Estimates for ideal, clean interfaces

Rh(001) on Ta-terminated TaN(0001) (tungsten carbide type) by ML-estimated r²SCAN+rVV10 (remark: this method has passed no lab check, and failed one on pairs that react) -> work of separation W_sep 7.01 J m-2
Fm-3m Ag(110) on Pm-3m ScRh3(110) by ML-estimated r²SCAN+rVV10 -> work of separation W_sep 3.54 J m-2
CuS2(100) on a ZnGa2O4(100) substrate by ML-estimated r²SCAN+rVV10 (remark: this method failed a lab check: work of separation) -> work of separation W_sep 1.2 J m-2
P63/m Ba4Ta2O9(0001) on Fddd Ag2SO4(001) by ML-estimated r²SCAN+rVV10 -> work of separation W_sep 0.71 J m-2
ZrIr3(100) on a KrF2(101) substrate by ML-estimated r²SCAN+rVV10 (remark: this method failed a lab check: work of separation) -> work of separation W_sep 4.74 J m-2
CaTiO3(010) on an AlP(100) substrate by ML-estimated r²SCAN+rVV10 -> work of separation W_sep 1.91 J m-2
Ta2Ni(110) on a MoSi2(101) substrate by ML-estimated r²SCAN+rVV10 -> work of separation W_sep 5.01 J m-2
Cmcm LaRh(010) on Pbam Ru5Si3(100) by ML-estimated r²SCAN+rVV10 -> work of separation W_sep 2.93 J m-2
Rh2P(111) on a MgGeN2(100) substrate by ML-estimated r²SCAN+rVV10 (remark: this method failed a lab check: work of separation) -> work of separation W_sep 1.96 J m-2
ThSe(100) on a monoclinic MoO2(010) substrate by ML-estimated r²SCAN+rVV10 -> work of separation W_sep 2.33 J m-2
Pt(001) on W-terminated CuAl2-type W2B(001) by ML-estimated r²SCAN+rVV10 (remark: this method has passed no lab check, and failed one on pairs that react) -> work of separation W_sep 6.7 J m-2
MoP(10-11) on an YGe(010) substrate by ML-estimated r²SCAN+rVV10 -> work of separation W_sep 3.19 J m-2
P63/mmc Cr2AlC(0001) on P63mc CdS(11-20) by ML-estimated r²SCAN+rVV10 (remark: this method failed a lab check: work of separation) -> work of separation W_sep 2.4 J m-2
TiSi(001) on a Hf(10-10) substrate by ML-estimated r²SCAN+rVV10 -> work of separation W_sep 3.58 J m-2
Ti2GaC(0001) on a Nb2AlC(0001) substrate by ML-estimated r²SCAN+rVV10 -> work of separation W_sep 5.28 J m-2
Fm-3m Pt(111) on Pm-3m SrHg(110) by ML-estimated r²SCAN+rVV10 -> work of separation W_sep 3.08 J m-2